Compound & Space group & System & Theory & Result \\
\hline
Sr10Zr2N8ClF3 & C2/m & - & ML-DFT-r2SCAN & effective electron mass in the c direction 0.50 m0 \\
MgPtMoO6 & Fmmm & - & ML-DFT-r2SCAN & highest polar LO phonon frequency 820 cm⁻¹ \\
KSi2P3 & C2/c & Sc on Si's site & ML-r²SCAN, against HSE06's band edges & ionisation energy of the defect's deepest level with respect to the closer band edge 0.62 eV \\
Al5Lu6V & Cmmm, no. 65 & - & ML-DFT-r2SCAN & Debye temperature 288 K \\
Br3Cl8Cs2Mn4Rb & P-1, no. 2 & - & ML-r²SCAN+U+rVV10 shifted to the HSE06 gap & photon energy at which the direct absorption coefficient reaches 10 μm⁻¹ 5.78 eV \\
AgLaSnTe3 & P2_1/m, no. 11 & - & ML-DFT-HSE06 & estimated smallest direct band-gap energy Eg,dir 1.40 eV \\
AsHgLiSe3 & P-3, no. 147 & - & ML-r²SCAN+D3 & estimated smallest direct band-gap energy Eg,dir 1.48 eV \\
Na2TlBr3 & F-43m & - & ML-r²SCAN+rVV10 & energy separation between the two highest valence bands 0.880 eV \\